Compound; Space group; Case; Functional; Remark; Result
hexagonal BaAu3Zn2; P6/mmm, No. 191; -; ML-r2SCAN meta-GGA; -; shear modulus μ 23 GPa
tetragonal CuBe4Zn3P5; P-4m2, No. 115; -; ML-r2SCAN meta-GGA; -; effective mass of holes 0.4 m₀
cubic Au3Sn2Ge3P6; I-43m, No. 217; tin vacancy defect (v_Sn); ML-r2SCAN with HSE06 band edges; further charges may be stable; charge-state transition level (0/-) referenced to the VBM 0.0 eV
SrSn(010) contact on SrBi2O4(100); -; -; ML-r2SCAN+rVV10 with HSE06 band edges; this method failed a lab check; Schottky barrier height for electrons 0.1 eV